# Properties predicted by machine learning for materials that may not exist

## triclinic Ca4Ni3O28Ta8V [P1, no. 1]
ML-r2SCAN+U results
predicted bandgap: 1.32 eV

## Ta3Nb3B4 [Amm2]
ML-r²SCAN results
heat of formation: -0.74 eV/atom

## CoZr3S6 [P31m]
ML-r2SCAN+rVV10 results
remark: without LO-TO splitting
highest phonon wavenumber at q = 0 (without LO–TO splitting): 352 1/cm

## tetragonal B12Sc3Si2Zr4 [P4/mmm, no. 123]
ML-r²SCAN results
intraband plasma frequency: 3.47 eV

## TaN (10-10) [P-6m2] contact to cubic BaZrO3 (110)
ML-r2SCAN+rVV10 with HSE06 band edges results
remark: this method failed a lab check
electron Schottky barrier: 1.18 eV

## orthorhombic AgClHgS [Pmma, no. 51], silver hopping between interstitial positions, ion charge: 1, path: the easiest
ML-HSE06 on a learned potential's paths results
migration barrier: 0.08 eV

## monoclinic S6Ta2Zr [C2/m, no. 12], (2 0 -1) slab
ML-r2SCAN+D4 results
work function φ: 5.17 eV

## cubic Cs2MgSi [P-43m, no. 215], magnesium vacancy (VMg)
ML-r2SCAN with HSE06 band edges results
remark: further charges may be stable
E(-/0) - E_VBM: 0.44 eV

## orthorhombic Ag4La11Mg9 [Cmmm, no. 65]
ML-r²SCAN results
shear modulus: 17.3 GPa

## WSi2 (110)/single-layer BiOI junction
ML-r2SCAN+rVV10 with HSE06 band edges results
remark: this method failed a lab check
electron Schottky barrier: -0.58 eV

## MnSiO4 [Pmn21]
ML-r²SCAN results
predicted bandgap: 1.26 eV

## amorphous (Hf0.58Zr0.33Si0.09)O2
ML-r²SCAN results
remark: a learned potential made the glass
static k value: 19.0

## tetragonal lithium metathioborate (LiBS2) [I-42d, no. 122]
ML-r2SCAN+rVV10 results
shear modulus: 42.8 GPa

## amorphous Te75Mo13Ir8Zr4 oxide
ML-r²SCAN results
remark: a learned potential made the glass
static k value: 23.3

## monoclinic GaMg2Sc [P21/m, no. 11]
ML-r²SCAN results
shear modulus: 33.6 GPa

## orthorhombic CDy2O5 [Cmcm, no. 63]
ML-r²SCAN results
bulk modulus: 145 GPa

## orthorhombic SnCl4·2H2O [Pbcn, no. 60]
ML-r2SCAN+rVV10 results
me*: 0.68 m₀

## amorphous Te-Ge-Se-Ag (19 at.% Ge, 10 at.% Se and 9 at.% Ag, balance Te)
ML-r2SCAN+rVV10 results
remark: a learned potential made the glass
E-modulus: 24.5 GPa

## rhombohedral NiO8S2Sr [R-3, no. 148]
ML-r2SCAN+U results
predicted bandgap: 4.54 eV

## Mg2Cu3Si [P4132]
ML-r²SCAN results
intraband plasma frequency: 4.01 eV

## triclinic C6H7ClN2O2 [P-1, no. 2]
ML-HSE results
predicted bandgap: 3.58 eV

## single-layer MoTe2 covered by amorphous Si0.7Ga0.3O1.85
ML-r2SCAN with hybrid band edges results
remark: a learned potential made the glass; this method failed a lab check
CBO (insulator − the semiconductor): 1.21 eV

## orthorhombic Mg2SiO4 (100) on hexagonal ZnO (11-20), fit 3
ML-r2SCAN+rVV10 with HSE06 band edges results
VBO (film − the substrate): -1.07 eV

## monoclinic F8Nb2O [P2/c, no. 13]
ML-r2SCAN+rVV10 results
shear modulus: 16.4 GPa

## monolayer SnSe2 on CuZn(110)
ML-r2SCAN+rVV10 results
work of adhesion W_adh for rigid separation: 3.77 J/m^2

## TcTe2 [Pnnm]
ML-r²SCAN results
valence-band hole effective mass: 0.50 m₀

## triclinic Al3Ni2 [P-1, no. 2], (1 0 0) slab
ML-r²SCAN results
H adsorption energy (r2SCAN): -0.43 eV

## orthorhombic ferric vanadate (FeVO4) [Cmcm, no. 63], (0 0 1) slab, from the bulk band edges
ML-r2SCAN+U results
valence band maximum below the vacuum level: 7.23 eV

## hexagonal AlHfZr [P63/mmc, no. 194], (10-13) slab
ML-r²SCAN results
work function φ: 3.70 eV

## In0.3125Al0.6875N/Al0.3125Ga0.6875N on In0.1875Al0.8125N(0001)
ML-HSE06+SOC results
remark: this method failed a lab check
VBO (first layer − the second layer): 0.20 eV

## orthorhombic AlCsF6Hg [Imma, no. 74]
ML-r²SCAN results
valence-band hole effective mass: 4.1 m₀

## Ge (110) covered by Cr3Si
ML-r2SCAN with HSE06 band edges results
remark: this method failed a lab check
electron Schottky barrier: 0.50 eV